Estimated by a model fitted to DFT

formula & theory & remark & work of separation W_sep [J/m²] \\
\hline
Im3̄m vanadium(110) grown on Fd3̄m LuIr₂(110) & estimated r²SCAN+rVV10 & - & 5.4 \\
Fm3̄m zirconium dodecaboride (110) grown on Fd3̄m LaNi₂(110) & estimated r²SCAN+rVV10 & - & 4.4 \\
Cmcm titanium disilicide (021) grown on Cmmm Ta₅B₆(111) & estimated r²SCAN+rVV10 & - & 3.3 \\
Pm3̄m YPt₃(100) grown on P1̄ HZO(001) [baddeleyite (001)] & estimated r²SCAN+rVV10 & this method failed a lab check: work of separation & 1.7 \\
Fddd RuAl2(001) on P-3m1 Sm2O2S(0001) & estimated r²SCAN+rVV10 & - & 1.3 \\
P4/mmm Ba2Nb5O9(001) on Fm-3m CdO(100) & estimated r²SCAN+rVV10 & this method failed a lab check: work of separation & 1.4 \\
iridium(001)/dimolybdenum carbide (111) (ζ-Fe2N structure) stack & estimated r²SCAN+rVV10 & this method has passed no lab check, and failed one on pairs that react & 4.6 \\
strontium(001)/titanium disilicide (010) (C49 structure) stack & estimated r²SCAN+rVV10 & this method has passed no lab check, and failed one on pairs that react & 1.7 \\